ML estimates for possibly hypothetical materials (not calculations):

We ran ML-r2SCAN with HSE06's shift on Si0.37Ti0.32Bi0.31O1.85 glass (remark: a learned potential made the glass; this method failed a lab check) and found that its predicted Tauc gap is 4.06 eV.
We ran ML-r2SCAN on the ZrGe/AlGaN2(10-10) metal-semiconductor junction and found that its interface energy per unit area is 1.00 J m⁻².
We ran ML-r2SCAN on amorphous Ba48Ca19Si18Al15 oxide (remark: a learned potential made the glass) and found that its DC dielectric constant is 13.1.
We ran ML-r2SCAN on BaHf6Sc4S15 [P-1] and found that its modulus of rigidity is 36.8 GPa.
We ran ML-r2SCAN+rVV10 on Cs2BaGeCl6 [P21/c] and found that its modulus of rigidity is 8.1 GPa.
We ran ML-r2SCAN with HSE06's shift on Si0.84K0.16O1.76 glass (remark: a learned potential made the glass; this method failed a lab check) and found that its predicted Tauc gap is 6.91 eV.
We ran ML-HSE06 on Na2AsNbO4 [Pm] and found that its predicted bandgap energy is 1.11 eV.
We ran ML-r2SCAN+U on La3CoO7 [Cmcm] and found that its unscreened plasma frequency is 0.96 eV.
We ran ML-r2SCAN with HSE06 band edges on the AuCu/GaN(0001) metal-semiconductor junction (remark: this method failed a lab check) and found that its φBn is 0.97 eV.
We ran ML-r2SCAN+rVV10 with HSE06 band edges on Y6WO12(01-12) with a hexagonal NbN(10-12) overlayer (remark: this method failed a lab check) and found that its φBn is 0.41 eV.
When NbFeRuW [P1] is calculated with ML-r2SCAN, the predicted bandgap energy is 0.00 eV.
We ran ML-HSE06 on a Ca2BiRhO6(10-1) slab [P21/c] (from the bulk band edges) and found that its ionization potential is 5.82 eV.
We ran ML-r2SCAN on the ZrGe/β-Ga2O3(-201) metal-semiconductor junction and found that its interface energy per unit area is -2.64 J m⁻².
When Ba3AlP3 [P63/m] (for T = 300 K) is calculated with ML-r2SCAN, the phonon thermal conductivity of the isotopically pure crystal is 1.92 W m⁻¹ K⁻¹.
We ran ML-r2SCAN+rVV10 on monolayer GaSe on TiC(100) and found that its rigid work of separation is 0.40 J m⁻².
We ran ML-r2SCAN+rVV10 on a neutral S vacancy in RaLi2LaAlS5 [P-1] (S-rich) and found that its energy of formation is 4.13 eV.